Neural-network predictions.

Y6GeP2O3 (C2/m) by ML-DFT (r2SCAN) → C44 70.7 GPa